Learned estimates of DFT results for known or invented materials (not simulated directly)

We ran ML-r2SCAN+rVV10 with HSE06 band edges on Sr2GeSe4(100) [Ama2] with a Pt2B(10-10) [P63/mmc] overlayer (remark: this method failed a lab check) and found that its n-type Schottky barrier height is 0.92 eV.

When BaTiO3(100) [P4mm] with a FeB(001) [Pnma] overlayer is calculated with ML-r2SCAN+rVV10 with HSE06 band edges (remark: this method failed a lab check), the n-type Schottky barrier height is 0.38 eV.

When CaWO4(001) [I41/a] with a Ba3SnO(110) [Pm-3m] overlayer, lattice match 2 is calculated with ML-r2SCAN+rVV10 with HSE06 band edges (remark: this method failed a lab check), the n-type Schottky barrier height is 0.49 eV.

We ran ML-r2SCAN+rVV10 with HSE06 band edges on ZrSe2(0001) [P-3m1] with an Au(111) [Fm-3m] overlayer (remark: this method failed a lab check) and found that its n-type Schottky barrier height is 0.18 eV.

When MgSc2S4(110) [Fd-3m] with an Al(100) [Fm-3m] overlayer is calculated with ML-r2SCAN+rVV10 with HSE06 band edges (remark: this method failed a lab check), the n-type Schottky barrier height is 0.24 eV.

When 6H SiC(0001)B with a Co(0001) [P63/mmc] overlayer is calculated with ML-r2SCAN+rVV10 with HSE06 band edges (remark: this method failed a lab check), the n-type Schottky barrier height is 1.07 eV.

When LiCoO2(10-14) [R-3m] with a Cu(110) [Fm-3m] overlayer, lattice match 2 is calculated with ML-r2SCAN+rVV10 with HSE06 band edges (remark: this method failed a lab check), the n-type Schottky barrier height is 1.67 eV.

When Dy2O3(110) [Ia-3] with a ZrIr3(100) [Pm-3m] overlayer is calculated with ML-r2SCAN+rVV10 with HSE06 band edges (remark: this method failed a lab check; 4f levels left out), the n-type Schottky barrier height is 1.73 eV.

When BaMg2As2(0001) [P-3m1] with a Cu(111) [Fm-3m] overlayer is calculated with ML-r2SCAN+rVV10 with HSE06 band edges (remark: this method failed a lab check), the n-type Schottky barrier height is 0.41 eV.

When Sc2O3(110) [Ia-3] with a TiSi2(010) [Cmcm] overlayer is calculated with ML-r2SCAN+rVV10 with HSE06 band edges (remark: this method failed a lab check), the n-type Schottky barrier height is 1.32 eV.

We ran ML-r2SCAN+rVV10 with HSE06 band edges on CaSnO3(010) [Pnma] with a ZrSi(010) [Cmcm] overlayer (remark: this method failed a lab check) and found that its n-type Schottky barrier height is 0.64 eV.

We ran ML-r2SCAN+rVV10 with HSE06 band edges on MoSe2(0001) [P63/mmc] with a Rh(111) [Fm-3m] overlayer (remark: this method failed a lab check) and found that its n-type Schottky barrier height is 0.65 eV.